Estimated by a model fitted to DFT

Crystal, Space group, Case, Method, Remark, Result
Al2O3, C2/m, "Ge migration by the interstitial mechanism, θ-phase, charge -2", surrogate r2SCAN meta-GGA, -, migration barrier 0.75 eV
ceria (CeO2), Fm-3m, La on Ce's site next to Sc on Ce's site, ML-estimated HSE06 hybrid DFT, -, complex binding energy (> 0 is attractive) for neutral defects 1.03 eV
ordered Hf0.5Zr0.5O2, "Pc, No. 7", "S-H pair (S(O)–H(i)), ordered mixed crystal", ML-HSE06 hybrid DFT, -, complex binding energy (> 0 is attractive) for neutral defects 0.27 eV
2H-MoS2, -, B-Ge pair (B(Mo)–Ge(Mo)), surrogate HSE06 hybrid DFT, shallow levels aren't counted, (1-/2-) charge transition level above the VBM 0.61 eV
SiC, "P6_3mc, No. 186", "vacancy-mediated Mn diffusion on the C sublattice, 4H, q = +1", surrogate HSE06 hybrid DFT, -, migration barrier 5.28 eV
2H-WS2, "P6_3/mmc, No. 194", Cl-Na pair (Cl(S)–Na(W)), ML-HSE06 hybrid DFT, -, complex binding energy (> 0 is attractive) for (Cl(S)–Na(W))^{1-} formed from Cl(S)^{1+} + Na(W)^{2-} 1.91 eV
rutile SnO2, -, Ag-C pair (Ag(Sn)–C(O)), surrogate HSE06 hybrid DFT, shallow levels aren't counted, (2+/1+) charge transition level above the VBM 2.08 eV
InGaZnO4, "P2/m, No. 10", "Cd-Nb pair (Cd(Ga)–Nb(In)), ordered mixed crystal", estimated HSE06 hybrid DFT, -, complex binding energy (> 0 is attractive) for neutral defects 3.1 eV
HfO2, Pca21, Br on O's site next to Si on Hf's site, ML-predicted HSE06 hybrid DFT, shallow levels aren't counted, (3+/1+) charge transition level above the VBM 0.8 eV
bixbyite In2O3, -, Si-Cl pair (Si(In)–Cl(i)), surrogate HSE06 hybrid DFT, -, complex binding energy (> 0 is attractive) for (Si(In)–Cl(i))^{2+} formed from Si(In)^{1+} + Cl(i)^{1+} 0.3 eV
LiTaO3, "R3c, No. 161", "vanadium hopping between interstitial positions, rhombohedral, q = +3", estimated r2SCAN meta-GGA, -, migration barrier 2.21 eV
wurtzite ZnO, "P6_3mc, No. 186", Ge-Na pair (Ge(Zn)–Na(Zn)), ML-estimated HSE06 hybrid DFT, -, complex binding energy (> 0 is attractive) for (Ge(Zn)–Na(Zn))^{1+} formed from Ge(Zn)^{2+} + Na(Zn)^{1-} 1.11 eV
BAs, "F-43m, No. 216", "vanadium hopping between interstitial positions, zinc-blende, q = +1", ML-predicted r2SCAN meta-GGA, -, migration barrier 2.38 eV
Si2N2O, Cmc21, F on O's site next to Li on Si's site, estimated HSE06 hybrid DFT, shallow levels aren't counted, (0/1-) charge transition level above the VBM 1.7 eV
Ge, Fd-3m, "Li migration by the vacancy mechanism, diamond-cubic, on Ge's site, paired with a vacancy of Ge, charge -2", ML-predicted HSE06 hybrid DFT, -, migration barrier 1.21 eV
wurtzite GaN, P63mc, P on N's site next to Ti on Ga's site, ML-estimated HSE06 hybrid DFT, shallow levels aren't counted, (1+/0) charge transition level above the VBM 2.75 eV
Ga2O3, "C2/m, No. 12", "Sb hopping between interstitial positions, β-phase, q = +1", ML-estimated r2SCAN meta-GGA, -, migration barrier 0.51 eV
zinc-blende AlAs, "F-43m, No. 216", B-Ga pair (B(Al)–Ga(As)), ML-predicted HSE06 hybrid DFT, shallow levels aren't counted, (0/1-) charge transition level above the VBM 0.83 eV
C, Fd-3m, Ga on C's site next to interstitial Be, ML-HSE06 hybrid DFT, shallow levels aren't counted, (0/1-) charge transition level above the VBM 4.72 eV
CuAu-type In0.5Ga0.5As, -, "Ba-As pair (Ba(In)–As(i)), ordered mixed crystal", ML-estimated HSE06 hybrid DFT, -, complex binding energy (> 0 is attractive) for (Ba(In)–As(i))^{0} formed from Ba(In)^{1-} + As(i)^{1+} 0.67 eV
rutile (TiO2), -, Fe-Ni pair (Fe(Ti)–Ni(i)), ML-predicted HSE06 hybrid DFT, -, complex binding energy (> 0 is attractive) for (Fe(Ti)–Ni(i))^{3+} formed from Fe(Ti)^{1+} + Ni(i)^{2+} 0.05 eV
CaF2, Fm-3m, P on Ca's site next to interstitial F, ML-predicted HSE06 hybrid DFT, -, complex binding energy (> 0 is attractive) for neutral defects 5.88 eV
baddeleyite (ZrO2), -, K-Si pair (K(Zr)–Si(O)), estimated HSE06 hybrid DFT, shallow levels aren't counted, (3-/4-) charge transition level above the VBM 4.23 eV
diamond cubic Si, Fd-3m, Te on Si's site next to interstitial Mn, surrogate HSE06 hybrid DFT, shallow levels aren't counted, (2+/1+) charge transition level above the VBM 0.3 eV
β-Si3N4, -, As-O pair (As(Si)–O(i)), surrogate HSE06 hybrid DFT, -, complex binding energy (> 0 is attractive) for (As(Si)–O(i))^{1+} formed from As(Si)^{1+} + O(i)^{0} -0.08 eV
Y3Al5O12, "Ia-3d, No. 230", "Br hopping between interstitial positions, garnet, q = +1", surrogate r2SCAN meta-GGA, -, migration barrier 1.09 eV
zinc-blende InP, F-43m, Zn on In's site next to interstitial F, surrogate HSE06 hybrid DFT, shallow levels aren't counted, (0/2-) charge transition level above the VBM 0.83 eV
MgO, Fm-3m, P on O's site next to interstitial Cu, ML-predicted HSE06 hybrid DFT, shallow levels aren't counted, (1+/0) charge transition level above the VBM 2.89 eV
hexagonal La2O3, P-3m1, Hf on La's site next to S on O's site, ML-HSE06 hybrid DFT, shallow levels aren't counted, (1+/1-) charge transition level above the VBM 4.8 eV
low quartz (SiO2), -, Al-N pair (Al(Si)–N(O)), estimated HSE06 hybrid DFT, -, complex binding energy (> 0 is attractive) for neutral defects 1.55 eV
cubic GaAs, -, Li-Si pair (Li(Ga)–Si(As)), estimated HSE06 hybrid DFT, shallow levels aren't counted, (1-/2-) charge transition level below the CBM 0.62 eV
2H-WSe2, "P6_3/mmc, No. 194", Zn-H pair (Zn(W)–H(i)), ML-estimated HSE06 hybrid DFT, shallow levels aren't counted, (1-/3-) charge transition level above the VBM 1.18 eV